Machine-learning estimates for materials that may not exist (not simulated directly).

[ML-r2SCAN+rVV10 with HSE06 band edges] LiO (0001) grown on monoclinic Al2O3 (100): E_v(LiO) - E_v(Al2O3) = 2.8 eV
[ML-r2SCAN+rVV10 with HSE06 band edges] SnO2 (110) grown on ε-GaSe (0001): E_v(SnO2) - E_v(GaSe) = -3.1 eV
[ML-r2SCAN+rVV10 with HSE06 band edges] SrCN2 (11-20) grown on SrCO3 (100), lattice match 2: E_v(SrCN2) - E_v(SrCO3) = 1.8 eV
[ML-r2SCAN+rVV10 with HSE06 band edges] HfSiO4 (100) grown on Sr3SiO5 (101): E_v(HfSiO4) - E_v(Sr3SiO5) = -1.5 eV
[ML-r2SCAN+rVV10 with HSE06 band edges] LaOBr (001) grown on BaO (100): E_v(LaOBr) - E_v(BaO) = -3.4 eV
[ML-r2SCAN+rVV10 with HSE06 band edges] CaB2O4 (101) grown on PbS (110), lattice match 2: E_v(CaB2O4) - E_v(PbS) = -3.6 eV
[ML-r2SCAN+rVV10 with HSE06 band edges] CaSO4 (100) grown on InP (111)A, lattice match 2: E_v(CaSO4) - E_v(InP) = -4.0 eV
[ML-r2SCAN+rVV10 with HSE06 band edges] RbNdO2 (0001) grown on CaHBr (001) (remark: 4f levels left out): E_v(RbNdO2) - E_v(CaHBr) = 3.9 eV
[ML-r2SCAN+rVV10 with HSE06 band edges] BiOCl (001) grown on YNiBi (110), lattice match 2: E_v(BiOCl) - E_v(YNiBi) = -3.8 eV
[ML-r2SCAN+rVV10 with HSE06 band edges] Ga2AsP (001) [zincblende (100)] grown on CaCl2 (010): E_v(Ga2AsP) - E_v(CaCl2) = 3.4 eV
[ML-r2SCAN+rVV10 with HSE06 band edges] KNO3 (11-20) grown on Ba5Ta4O15 (0001): E_v(KNO3) - E_v(Ba5Ta4O15) = -1.1 eV
[ML-r2SCAN+rVV10 with HSE06 band edges] P4/nmm LaOCl(001) on Fd-3m MgAl2O4(110): E_v(LaOCl) - E_v(MgAl2O4) = 0.0 eV